Neural-network predictions.

With an ML model of a dielectric-dependent hybrid+SOC, we obtain for the β-Ga2O3/β-(AlxGa1−x)2O3 (x = 0.625) interface, coherently strained to (001)-oriented β-Ga2O3 (remark: this method failed a lab check) a conduction band offset (β-Al1.25Ga0.75O3 relative to β-Ga2O3) of 1.09 eV.

Calculations on the (110) surface of BeTe (F-43m) with ML-r2SCAN+rVV10 yield a valence band maximum below the vacuum level of 5.54 eV.

Calculations on Rb3AsSe16 (Fd-3) with ML-HSE yield an electronic contribution to the dielectric constant of 6.08.

Calculations on La6HfCo2CuP (P63/mmc) with ML-r²SCAN yield a predicted band gap of 0.00 eV.

Calculations on Y4AuCSb (Cmcm) with ML-r²SCAN yield an ω_p of 1.39 eV.

Calculations on InRhO2(SO4) (C222) with ML-r2SCAN+U+rVV10 yield a formation energy of -1.38 eV per atom.

With ML-r²SCAN, we obtain for amorphous SiO2/HfO2 with a mixed-oxide dipole layer (75% Ta, 25% Dy) (remark: a learned potential made the glass; this method failed a lab check; the HfO2 is largely crystalline) a shift in threshold voltage of -0.148 V.

With ML-HSE06+SOC, we obtain for In0.3125Al0.6875As0.5P0.5/GaAs on Ge(110) (remark: this method failed a lab check) a valence band offset (In0.3125Al0.6875As0.5P0.5 relative to GaAs) of -0.55 eV.

Calculations on Pb (111) on a BaSO4 (100) (baryte type) substrate with ML-r2SCAN+rVV10 with HSE06 band edges yield a Schottky barrier height for electrons of 3.05 eV.

Calculations on Sn–Zn–Hf–Ge–O glass (22 at.% Sn, 6.4 at.% Zn, 4.3 at.% Hf, 2.8 at.% Ge and 64.5 at.% O) with ML-r2SCAN+rVV10 (remark: a learned potential made the glass) yield a Young's modulus (Y) of 123 GPa.

Calculations on TiCu3Ni3P13 (P63/mmc) with ML-r²SCAN yield an intraband plasma energy at the r2SCAN level of 2.49 eV.

With ML-r²SCAN, we obtain for the (010) surface of HgGa2Cl8 (C2/m) a surface energy σ of 0.03 J/m^2.